A machine-learned model estimated all of the following values to approximate the stated functional; they are not calculations or measurements. Some random noise has been added.

The relaxed work of separation obtained with ML-r2SCAN+rVV10 for the Rh(111)/CaCO3(10-14) interface with 3.7e14 Ti atoms per square centimetre (remark: this method failed a lab check: a work of adhesion's change between two substrates) is 1.2 J m⁻².
Estimated work of adhesion (energy per area to part the interface into relaxed surfaces, leaving the impurity where the energy is lower) for TaSi2(10-11) coated with Au(111), with 1/3 ML of S at the boundary (remark: not checked against measurements) (ML-r2SCAN): about 0.47 J m⁻².
The ML-r2SCAN value of the relaxed film-substrate work of separation for Ir(111)/MoB2(10-14) with Cl impurities at 4.3e14 cm⁻² between film and substrate (remark: not checked against measurements) is about 0.81 J m⁻².
The relaxed adhesion energy (work per area to split the interface, minimized over which surface keeps the impurity) for Cr(110) on Sn-terminated Zr2SnC(0001) with Cr at a dose of 6.1e14 cm^-2 trapped beneath the film (remark: this method has passed no lab check, and failed one on pairs that react), according to ML-r2SCAN+rVV10, is 2.8 J m⁻².
ML-r2SCAN | the In(101)/TiSi-terminated Ti5Si3(10-11) junction incorporating Mg at a dose of 1.1e15 cm^-2 (remark: not checked against measurements) | impurity-modified work of separation | 1.26 J m⁻²
What does ML-r2SCAN+rVV10 give for the relaxed film-substrate work of separation of the interface between Al(001) and B-terminated AlB2(0001) containing F impurities at 8.6e14 cm⁻² (remark: this method has passed no lab check, and failed one on pairs that react)? about 1.9 J m⁻².
For Al(111) on MgF2(110) with H at an areal density of 12.6 nm^-2 between them (remark: not checked against measurements), the relaxed separation work (lower of the values for leaving the impurity on the film or on the substrate) at the ML-r2SCAN level of theory is about 0.1 J m⁻².
Result for Cu(111) on HfSiO4(100) with an amount of S equivalent to 2/3 ML where the two meet (remark: this method failed a lab check: a work of adhesion's change between two substrates), ML-r2SCAN+rVV10 level, relaxed separation work (lower of the values for leaving the impurity on the film or on the substrate): 0.4 J m⁻².
Property: relaxed work of separation (impurity left on the energetically preferred surface); system: the Pb(111)/YF3(111) interface with H impurities at 6.7e14 cm⁻² (remark: not checked against measurements); ML-r2SCAN value: 0.2 J m⁻².
Property: work of adhesion (energy per area to part the interface into relaxed surfaces, leaving the impurity where the energy is lower); system: Pt(111) on ZnO(10-10) with 1/2 ML of P where the two meet (remark: not checked against measurements); ML-r2SCAN value: 0.7 J m⁻².
Estimated relaxed separation energy per unit area for an interface holding 8.8 atoms/nm² of H between NiAl(110) and TiC(110) (remark: not checked against measurements) (ML-r2SCAN): 1.64 J m⁻².
This section concerns the Cu3Au(111)/Co-terminated CoSi(111) boundary decorated with 6.0e14 Cl atoms per square centimetre (remark: this method has passed no lab check, and failed one on pairs that react), whose relaxed film-substrate work of separation in ML-r2SCAN+rVV10 is 0.59 J m⁻².
Here the work of adhesion (energy per area to part the interface into relaxed surfaces, leaving the impurity where the energy is lower) for Ce(111) deposited over S at an areal density of 13.4 nm^-2 on C54-type TiSi2(111) (remark: this method has passed no lab check, and failed one on pairs that react) is given by ML-r2SCAN+rVV10 as 0.67 J m⁻².
The ML-r2SCAN+rVV10 data give the work of separation (relaxed separated slabs minus the joined interface, per unit area, with the impurity on its preferred side) for an interface holding 1.2e15 atoms/cm² of Mn between Cu(111) and baddeleyite-type HfO2(111) (remark: this method failed a lab check: a work of adhesion's change between two substrates) as about 2.10 J m⁻².
Result for β-gallia-type Ga2O3(100) coated with Tl(0001), with 13.5 atoms of S per square nanometre at the boundary (remark: this method failed a lab check: a work of adhesion's change between two substrates), ML-r2SCAN+rVV10 level, impurity-modified work of separation: 0.41 J m⁻².
